Crystal  Symmetry  Method  Remark  Result
HfZrV6Ga4C4  P3m1  ML-r²SCAN  -  formation energy -0.62 eV/atom
RbSnHgAuS4  C2/m  ML-r²SCAN  -  bulk modulus 19.5 GPa
ScSn2/ZnS(110) Schottky contact  -  ML-r²SCAN  -  interface energy -0.42 J/m²
(11-20)-oriented TiMo6S8 surface  R-3  ML-BEEF-vdW, on RPBE's structures  -  adsorption energy of S by BEEF-vdW -0.42 eV
AgFeO2  R-3m  ML-r²SCAN  without LO-TO splitting  highest zone-center phonon frequency 634 cm-1
(001)-oriented AcIr2Si2 surface  I4/mmm  ML-r²SCAN  -  work function 2.03 eV
ZrPt2Zn2  P-1  ML-r²SCAN  -  shear modulus 47.7 GPa
Rb4SiW5S20  P1  ML-HSE06  -  estimated band gap 2.54 eV
AlVO2(OH)2  C2/m  ML-r2SCAN+rVV10  -  formation energy -2.32 eV/atom
(111)-oriented Co2TiGe surface  Fm-3m  ML-r2SCAN+rVV10  -  surface energy 2.85 J/m2
Sr2Th2NbSeN5  C2/c  ML-HSE06  -  electronic permittivity 6.42
LuAl2Te2S2  R-3m  ML-HSE06+D3  -  estimated band gap 1.80 eV